Neural-network predictions (not calculations).

With ML-r2SCAN shifted to the HSE06 gap, we obtain for CeCuS2 in P21/c a refractive index extrapolated to infinite wavelength of 2.71.
Calculations on BaGeTe2 in C2/c, #15 with ML-r2SCAN+SOC yield a conduction-band spin splitting of 0.0 meV.
With ML-r²SCAN, we obtain for Zr5Si2Bi2 in Cmce, #64 a cohesive energy of 5.47 eV/atom.
With ML-r2SCAN+rVV10, we obtain for Sr2YSc3Te12Pb6 in P-3m1, #164 a second-order elastic constant C33 of 63 GPa.
With ML-r²SCAN, we obtain for Mn2Nb3Ir10W8 in P-3m1 an imaginary part of the interband dielectric function at 2 eV of 29.6.
Calculations on LaSnIn4 in Cmcm, #63 with ML-r²SCAN yield a width of the photon-energy range with hyperbolic dispersion of 0.000 eV.
With ML-r2SCAN shifted to the HSE06 gap, we obtain for SrLu2Th2Te5CO in Pnma an energy at which direct absorption first reaches 1 per micrometre of 1.64 eV.
Calculations on Al25Co30Sn3Bi2 in P-4m2, #115 with ML-r²SCAN yield a longitudinal sound velocity of 6.23 km/s.
Calculations on CuNb3Se6 in P6322 with ML-r²SCAN yield a cohesive energy of 4.76 eV/atom.
Calculations on SrAg4Al6 in Cmc21, #36 with ML-r²SCAN yield an electronic density of states at the Fermi level N(EF) of 0.280 per eV per atom.
Calculations on Ca2CuSi2O7 in P-421m with ML-r²SCAN yield a second-order elastic constant C12 of 96 GPa.
With ML-r²SCAN, we obtain for Mo2Fe3Ni in P63/mmc, #194 a resistivity scaling figure of merit ρλ for the best axis of 14.1 ×10⁻¹⁶ Ω m².